Rough figures, taken from calculations and perturbed at random.

What does approximate HSE06 give for the metastable trap level E_t − E_v (-2/-1) of a defect pair of an yttrium substitutional on hafnium and a fluorine substitutional on oxygen in HfO₂ (hafnium oxide) (Pca2₁)? about 5.6 eV.
Our approximate HSE06 estimate of the pairing energy (> 0 is attractive) for neutral pair from neutral constituents for a defect pair of an indium substitutional on gallium and a beryllium substitutional on gallium in GaAs (gallium arsenide) is about 0.03 eV.
The entry for diffusion of zinc-site calcium via zinc vacancies in ZnO (zinc oxide) (q=-2) records the approximate r2SCAN (0 0 1) in-plane migration barrier as about 1.2 eV.
As for Cr migration by the interstitial mechanism in SiC (P63mc, 4H, charge 0) (remark: At the highest saddle the closed shell isn't the lowest electronic state; If the spin changes on the way, to 2 unpaired electrons, the barrier in r2SCAN in the smaller cell could be as low as 3.01 eV; If the spin changes on the way, to 4 unpaired electrons, the barrier in r2SCAN could be as low as 2.60 eV; If the spin changes on the way, to 4 unpaired electrons, the barrier in HSE06 could be as low as 2.50 eV), the (0 0 1) in-plane migration barrier with approximate r2SCAN comes out at 3.5 eV.
System: substitutional Te on the Ge site at the GaAs/Ge(001) interface (0.78×10¹⁴ per cm²); functional: approximate r2SCAN; energy of segregation from the germanium interior to the interface: -0.25 eV.
For a system consisting of a-Ti₀.₅₀Si₀.₅₀/Si (wide contact sample 1, dopant: P_Si, plane 5, site 8, NN: 4 Si), the approximate r²SCAN (Ansatz, unrelaxed) ΔSBH for electrons is about -0.4 eV.
Note that the approximate r²SCAN+rVV10 with HSE06 band edges electron barrier from the bottom layer into the top layer for a vertical WSeTe/WSi₂N₄ heterostructure of monolayers is about 0.2 eV.
For the energy of the highest-lying transition state in which the impurity atom moves of Be migration by the vacancy mechanism in Al2O3 (C2/m, θ-phase, on Al's site, paired with a vacancy of Al, charge -4) (remark: The guest and the vacancy have formal charges of one sign, so they may repel, and be kept together only by the definition), approximate r2SCAN yields 2.17 eV.
